RuZn₃ contact to α-Ga₂O₃(0001)
functional: ML-r²SCAN
specific interfacial energy: 1.08 J/m^2

Fe₃Si contact to Ge(110)
functional: ML-r²SCAN
specific interfacial energy: 2.04 J/m^2